ML estimates (not first-principles results)

Within ML-DFT-r2SCAN, Au8 In1 P10 Sc2 Y4 (P2/c, no. 13) is found to have a ρλ product along the least favorable axis of 143 ×10⁻¹⁶ Ω m².
Within ML-DFT-r2SCAN, BaAsRu6 (Cmmm) is found to have a ρλ product along the least favorable axis of 52 ×10⁻¹⁶ Ω m².
Within ML-DFT-r2SCAN, Ga2 Mg4 Pt1 (R-3, no. 148) is found to have a ρλ product along the least favorable axis of 24.7 ×10⁻¹⁶ Ω m².
MnNi4Ga3 (R-3m) was studied in ML-DFT-r2SCAN, where its ρλ product along the least favorable axis equals 12.1 ×10⁻¹⁶ Ω m².
Ba1 Ge4 Pd9 (I4/mcm, no. 140) was studied in ML-DFT-r2SCAN, where its ρλ product along the least favorable axis equals 24.6 ×10⁻¹⁶ Ω m².
Within ML-r²SCAN+rVV10, In1 La6 S8 Si1 Y8 (Pmmm, no. 47) is found to have a ρλ product along the least favorable axis of 30.7 ×10⁻¹⁶ Ω m².
Sr2PdZn2 (C2/m) was studied in ML-DFT-r2SCAN, where its ρλ product along the least favorable axis equals 30.0 ×10⁻¹⁶ Ω m².
Within ML-DFT-r2SCAN, Cu8 Ga2 Si1 (C2/m, no. 12) is found to have a ρλ product along the least favorable axis of 11.0 ×10⁻¹⁶ Ω m².
In1 Pd1 Ti4 (P4/mmm, no. 123) was studied in ML-DFT-r2SCAN, where its ρλ product along the least favorable axis equals 28.9 ×10⁻¹⁶ Ω m².
Within ML-r²SCAN+rVV10, Al3InSn4Sb4 (P63mc) is found to have a ρλ product along the least favorable axis of 301 ×10⁻¹⁶ Ω m².
Co2 In2 La7 (Cmmm, no. 65) was studied in ML-DFT-r2SCAN, where its ρλ product along the least favorable axis equals 37.6 ×10⁻¹⁶ Ω m².
Within ML-DFT-r2SCAN, ScPd6Sn (P4/mmm) is found to have a ρλ product along the least favorable axis of 22.6 ×10⁻¹⁶ Ω m².
Ca5AgPd6Au5 (Pmn21) was studied in ML-DFT-r2SCAN, where its ρλ product along the least favorable axis equals 28.2 ×10⁻¹⁶ Ω m².
La3Ni4Al7 (C2/m) was studied in ML-DFT-r2SCAN, where its ρλ product along the least favorable axis equals 34.8 ×10⁻¹⁶ Ω m².
Within ML-DFT-r2SCAN, Al6 Cu3 Pt19 W4 (P4/mmm, no. 123) is found to have a ρλ product along the least favorable axis of 47.2 ×10⁻¹⁶ Ω m².
Within ML-DFT-r2SCAN, Ag2 Ba2 Sn1 (I-42m, no. 121) is found to have a ρλ product along the least favorable axis of 334 ×10⁻¹⁶ Ω m².